tetragonal Ti5Co8Rh2In5 [I4/mmm] / ML-r2SCAN / bulk modulus B0 154 GPa
orthorhombic YCoGe [Pnma] / ML-r2SCAN+rVV10 / bulk modulus B0 97 GPa
Y7Mn7Ga52Ru3Pt3 [Fm-3m] / ML-r2SCAN / bulk modulus B0 96 GPa
monoclinic Ti15Zn12In2As2 [P2/m] / ML-r2SCAN / bulk modulus B0 116 GPa
monoclinic TaGa2Te6 [C2/m] / ML-r2SCAN+rVV10 / bulk modulus B0 25.1 GPa
cubic ordered Al0.25Ga0.75Sb [P-43m] / ML-r2SCAN / bulk modulus B0 54 GPa
Zr3TiZn8 [P3m1] / ML-r2SCAN / bulk modulus B0 114 GPa
trigonal CoAuV2 [P-3m1] / ML-r2SCAN / bulk modulus B0 162 GPa
trigonal Sn6CrO8 [P312] / ML-r2SCAN+U / bulk modulus B0 28.6 GPa
triclinic Bi7Ir(IO4)8 [P1] / ML-r2SCAN+rVV10 / bulk modulus B0 51.7 GPa
monoclinic ordered LaSn0.5Si0.5 [P21/m] / ML-r2SCAN / bulk modulus B0 62 GPa
MoIrPt2 [I4/mmm] / ML-r2SCAN / bulk modulus B0 316 GPa